Surrogate-model predictions

[ML-estimated HSE06] zinc-blende GaAs, complex of an empty Ga lattice site and Mn at an interstitial site at nearest-neighbour separation: defect-pair binding energy for v_Ga(-1) + Mn_i(+2) → v_Ga–Mn_i(+1) = 1.97 eV
[ML-HSE06] polar orthorhombic HfO2, Re atom occupying a Hf site next to a missing Hf atom: binding energy (positive if they attract) (Fermi level at the host's own trapped hole's level) = -0.32 eV
[ML-HSE06] α-Al2O3, Ca in place of one Al atom next to a C_i interstitial: defect-pair binding energy for Ca_Al(-1) + C_i(+2) → Ca_Al–C_i(+1) = 1.41 eV
[ML-HSE06] ZB InP, Sc on In's site next to Sc on In's site: Fermi-level-dependent binding energy at the conduction band's bottom = -0.02 eV
[surrogate HSE06] HfZrO4 in Pc, Cu at a Hf site next to O in place of one Zr atom, an ordered alloy: binding energy of the neutral pair = 1.68 eV
[estimated HSE06] wurtzite AlN in P63mc, Ba-on-Al substitution in the first coordination shell of the Mn_Al substitutional defect: association energy for Ba_Al(-1) + Mn_Al(0) → Ba_Al–Mn_Al(-1) = 0.56 eV
[ML-predicted HSE06] low quartz (SiO2), nearest-neighbour pair of a single Se atom replacing O and the F_O substitutional defect: binding energy (positive if they attract) (F_O(-1) + Se_O(0) → F_O–Se_O(-1)) = 0.93 eV
[ML-estimated HSE06] bulk 2H-MoS2, sodium replacing a molybdenum atom next to silicon replacing a sulfur atom: stabilization energy of the pair in Na_Mo(-1) + Si_S(0) + h⁺ → Na_Mo–Si_S(0) = 2.04 eV
[ML-estimated HSE06] diamond-cubic Ge, nitrogen at a germanium site next to a Li_i interstitial: charge-neutral pair binding energy = 1.35 eV
[ML-HSE06] anatase TiO2, substitutional Lu on the Ti site paired with a single Ca atom replacing Ti at nearest-neighbour distance: binding energy (positive if they attract) (Fermi level at mid-gap) = -0.23 eV
[surrogate HSE06] 2H-WSe2 in P63/mmc, complex of Ti on the W site and an extra, interstitial H atom: binding energy in the neutral charge state = 1.65 eV
[ML-predicted HSE06] HfSiO4 in I41/amd, nearest-neighbor pair of an iron atom at an interstitial site and titanium in place of one silicon atom: fixed-charge binding energy (q = +1) = 0.4 eV